Approximate values: calculated results with some random noise added.

Entry for the F–Si complex (F$_{O}$–Si$_{Sc}$) in cubic Sc$_{2}$O$_{3}$: approximate r2SCAN lowest energy found at a separation of 4.17 Å relative to the nearest-neighbor pair (charge state +2) = about 0.6 eV.
The lowest energy found at a separation of 2.52 Å relative to the nearest-neighbor pair (charge state +3) for the P–S complex (P$_{C}$–S$_{C}$) in cubic diamond (C) (remark: P_C–S_C(+3) may not be converged), according to approximate r2SCAN, is -1.56 eV.
Approximate r2SCAN lowest energy found at a separation of 4.49 Å relative to the nearest-neighbor pair (charge state -2) for the N–Y complex (N$_{O}$–Y$_{Hf}$) in monoclinic HfO$_{2}$ (P2$_{1}$/c, #14): about -0.11 eV.
Approximate r2SCAN predicts the lowest energy found at a separation of 4.56 Å relative to the nearest-neighbor pair (charge state -3) for the Ta–vacancy complex (Ta$_{Zr}$–Va$_{Zr}$) in m-ZrO$_{2}$ to be about 0.68 eV.
For the C–Ta complex (C$_{O}$–Ta$_{Hf}$) in baddeleyite-type HfO$_{2}$, the approximate r2SCAN lowest energy found at a separation of 4.02 Å relative to the nearest-neighbor pair (charge state -1) is about 1.15 eV.
For the lowest energy found at a separation of 4.4 Å relative to the nearest-neighbor pair (charge state 0) of the P–Sc complex (P$_{C}$–Sc$_{Si}$) in 4H-SiC, approximate r2SCAN yields 0.25 eV.
Evaluating the lowest energy found at a separation of 4.98 Å relative to the nearest-neighbor pair (charge state +1) for the Al–vacancy complex (Al$_{Hf}$–Va$_{O}$) in m-HfO$_{2}$ with approximate r2SCAN gives 0.67 eV.
Applied to the C–O complex (C$_{Ga}$–O$_{N}$) in hexagonal GaN, approximate r2SCAN gives the lowest energy found at a separation of 3.74 Å relative to the nearest-neighbor pair (charge state +2) as about 1.10 eV.
Evaluating the lowest energy found at a separation of 4.98 Å relative to the nearest-neighbor pair (charge state 0) for the Ca–vacancy complex (Ca$_{Hf}$–Va$_{O}$) in baddeleyite-type HfO$_{2}$ with approximate r2SCAN gives 1.04 eV.
For the Ca–S complex (Ca$_{Al}$–S$_{N}$) in wurtzite AlN (P6$_{3}$mc, #186), the approximate r2SCAN lowest energy found at a separation of 3.64 Å relative to the nearest-neighbor pair (charge state 0) is about -0.05 eV.
The approximate r2SCAN prediction for the lowest energy found at a separation of 3.56 Å relative to the nearest-neighbor pair (charge state +1) of F on O's site next to Y on Al's site in alpha-Al2O3 (R-3c) is 0.47 eV.
With the approximate r2SCAN functional, the lowest energy found at a separation of 3.61 Å relative to the nearest-neighbor pair (charge state 0) for the P–Sc complex (P$_{C}$–Sc$_{Si}$) in 4H-SiC (P6$_{3}$mc, #186) works out to about 0.13 eV.
Modelling In on Si's site next to N on Si's site in diamond cubic Si (Fd-3m) with approximate r2SCAN, one finds that the lowest energy found at a separation of 3.85 Å relative to the nearest-neighbor pair (charge state 0) is about 1.2 eV.
The predicted lowest energy found at a separation of 4.44 Å relative to the nearest-neighbor pair (charge state -2) for the C–vacancy complex (C$_{S}$–Va$_{S}$) in 2H-MoS$_{2}$, using approximate r2SCAN, is 1.03 eV.
The table lists the approximate r2SCAN lowest energy found at a separation of 4.01 Å relative to the nearest-neighbor pair (charge state -1) for the C–F complex (C$_{O}$–F$_{O}$) in β-Ga$_{2}$O$_{3}$ (C2/m, #12) as about 0.62 eV.
Q: What is the approximate r2SCAN lowest energy found at a separation of 4.07 Å relative to the nearest-neighbor pair (charge state 0) for N on O's site next to Ta on Hf's site in HfO2 (Pca21)? A: about 0.39 eV.
If you need the lowest energy found at a separation of 4.37 Å relative to the nearest-neighbor pair (charge state +1) for the B–Si complex (B$_{Al}$–Si$_{Al}$) in wurtzite AlN (P6$_{3}$mc, #186), approximate r2SCAN gives 0.1 eV.
The table lists the approximate r2SCAN lowest energy found at a separation of 3.93 Å relative to the nearest-neighbor pair (charge state +2) for the F–Sb complex (F$_{O}$–Sb$_{Ge}$) in rutile GeO$_{2}$ (P4$_{2}$/mnm, #136) as about -0.4 eV.
